# Estimates from a network trained on simulations for materials that may not exist

ML-r²SCAN+rVV10 run on C8H12HgN2Mo2 in C2/c finished: shear modulus = 7.5 GPa
ML-DFT-r2SCAN run on Ag3Nb in I4/mmm, (101) slab finished: E_surf = 1.42 J m⁻²
ML-DFT-r2SCAN run on Zr2SnO2 in I4/mmm, (103) slab finished: work function = 3.82 eV
ML-r²SCAN+rVV10 run on Fm-3m BaF2(111) on C2/c Y2GeO5(20-1), fit 3 (remark: this method failed a lab check) finished: interfacial work of separation = 0.86 J m⁻²
ML-DFT-r2SCAN run on crystalline Nb3MoN4 gate on amorphous HfO2, interfacial oxygen 4.5 nm⁻² (remark: a learned potential made the glass; this method failed a lab check) finished: metal gate effective work function = 4.84 eV
ML-DFT-HSE06 run on Gd2NO3 in P-1 finished: electronic contribution to the dielectric constant = 3.85
ML-r²SCAN+rVV10 with HSE06 band edges run on 1L-ZrNCl on a Ru(10-11) electrode (remark: this method failed a lab check) finished: Schottky barrier height for electrons = 0.08 eV
ML-r²SCAN+U run on Ti10CoSbIrO19 in P-31c, at 300 K finished: lattice thermal conductivity κl in the absence of isotopic disorder = 3.15 W/mK
ML-r²SCAN with HSE06's shift run on a-Al0.66Si0.27Hf0.07O0.852N0.545 (remark: a learned potential made the glass; this method failed a lab check) finished: estimated Tauc gap = 4.64 eV
ML-r²SCAN+rVV10 run on SrBiSe2F in P4/nmm finished: estimated band gap = 0.80 eV
ML-DFT-HSE06 run on Cu3NbSeS3 in R3m, magnesium atom occupying a copper lattice site (remark: further charges may be stable) finished: (+1/0) defect level above the top of the valence band = 1.71 eV
ML-r²SCAN+rVV10 run on Sr2PBr in R-3m finished: mean κ_lat at room temperature with no phonon–isotope scattering (r2SCAN phonon BTE) = 2.45 W/mK
ML-DFT-HSE06 run on Ca3BiAs in Pmmn finished: electronic contribution to the dielectric constant = 9.0
ML-DFT-r2SCAN run on amorphous 69.5Ga2O3·30.5SiO2 (remark: a learned potential made the glass) finished: dielectric constant κ (static) = 9.6
ML-DFT-HSE06 run on LaPCdO in P4/nmm, (100) surface, from the bulk band edges finished: E_vac − E_VBM = 4.09 eV
ML-DFT-HSE06 run on Tl12Ga2Sn3S11O in P1, (110) surface, from the bulk band edges finished: E_vac − E_VBM = 4.92 eV
ML-DFT-r2SCAN run on In3ReO in Cmcm, (130) slab finished: work function = 4.10 eV
ML-DFT-PBEsol run on TlGaSe2 in R-3m finished: electronic contribution to the dielectric constant = 13.2
ML-DFT-HSE06 run on RaYCuCoO5 in P4mm finished: electronic contribution to the dielectric constant = 5.09
ML-DFT-HSE06 run on Cu6TaNbSe8 in F-43m, copper-on-niobium antisite (remark: further charges may be stable) finished: (+1/0) defect level above the top of the valence band = 0.06 eV
ML-DFT-r2SCAN run on La2NS in I4/mcm, (110) slab finished: work function = 2.09 eV
ML-DFT-r2SCAN run on amorphous W62Co12Ni7P19 alloy (remark: a learned potential made the glass) finished: mass per unit volume = 15.32 g/cc
ML-DFT-r2SCAN run on manganese(II) arsenate in P-1, (100) slab, from the bulk band edges finished: E_vac − E_VBM = 6.14 eV
ML-DFT-r2SCAN run on WMg6Al4 in P-6m2 finished: shear modulus = 34.0 GPa